Surrogate-model predictions

Formula, Symmetry, Case, Functional, Remark, Result
silicon, -, Pt substituting for Si adjacent to F on the Si sublattice, ML-estimated HSE06, shallow levels aren't counted, thermodynamic +2/+1 level above the valence band 0.26 eV
InGaZnO4, P2/m, "Se_O-V_Ga complex, an ordered alloy", surrogate HSE06, shallow levels aren't counted, ε(-1/-3) above the valence band maximum 2.7 eV
rutile GeO2, -, beryllium in place of one germanium atom paired with gallium substituting for oxygen, ML-estimated HSE06, shallow levels aren't counted, "+1/-1 level, VBM-referenced 2.9 eV"
wurtzite AlN, -, Mn_Al substitutional defect paired with Zr occupying one Al site at nearest-neighbour distance, ML-estimated HSE06, shallow levels aren't counted, transition level above valence band (+2/+1) 0.77 eV